Surrogate-model predictions

## P-6m2 ZrTe(10-10) on Pm-3m LaMg(110)
estimated r2SCAN+rVV10 results
work of separation: 1.51 J/m²

## Nb3Se4(11-20) [P6_3/m]/BaTe(100) [Fm-3m] junction
estimated r2SCAN+rVV10 results
remark: this method failed a lab check: work of separation
work of separation: 0.36 J/m²

## TiSi(110) (FeB structure) with a RuAl(110) overlayer
estimated r2SCAN+rVV10 results
remark: this method has passed no lab check, and failed one on pairs that react
work of separation: 3.57 J/m²

## Er(10-10) [P6_3/mmc]/KBr(110) [Fm-3m] junction
estimated r2SCAN+rVV10 results
remark: this method failed a lab check: work of separation
work of separation: 0.48 J/m²

## NbTe2(20-1) [C2/m]/Ni(110) [Fm-3m] junction
estimated r2SCAN+rVV10 results
work of separation: 1.78 J/m²

## SrMg2Bi2(10-11) [P-3m1]/Ce2N2Se(01-11) [P-3m1] junction
estimated r2SCAN+rVV10 results
work of separation: 0.82 J/m²

## HfMo2(110) [Fd-3m]/Lu2O3(110) [Ia-3] junction
estimated r2SCAN+rVV10 results
remark: this method failed a lab check: work of separation
work of separation: 2.3 J/m²

## TiTe2(0001) [P-3m1]/CaZnF4(112) [I4_1/a] junction
estimated r2SCAN+rVV10 results
remark: this method failed a lab check: work of separation
work of separation: 0.29 J/m²

## P63/mmc Zr(0001) on Cmc21 Mg2PN3(100)
estimated r2SCAN+rVV10 results
remark: this method failed a lab check: work of separation
work of separation: 1.95 J/m²

## PrMg2(110) [Fd-3m]/LuRh2(100) [Fd-3m] junction
estimated r2SCAN+rVV10 results
work of separation: 3.37 J/m²

## Pm-3m TmIn3(100) on P-31c Ti3O(0001)
estimated r2SCAN+rVV10 results
work of separation: 3.18 J/m²

## Hf3Te2(001) [I4/mmm]/Cs(110) [Im-3m] junction
estimated r2SCAN+rVV10 results
work of separation: 0.56 J/m²

## ZnWO4(110) [P2/c]/BaMg2P2(0001) [P-3m1] junction
estimated r2SCAN+rVV10 results
work of separation: 1.22 J/m²

## Aem2 Bi2TeO5(100) on I4/mmm BaO2(001)
estimated r2SCAN+rVV10 results
work of separation: 0.55 J/m²

## P63/mmc Pt2B(0001) on Pnma YCuS2(001)
estimated r2SCAN+rVV10 results
remark: this method failed a lab check: work of separation
work of separation: 1.11 J/m²

## TaP(101) [I4_1md]/RbErO2(0001) [R-3m] junction
estimated r2SCAN+rVV10 results
remark: this method failed a lab check: work of separation
work of separation: 0.61 J/m²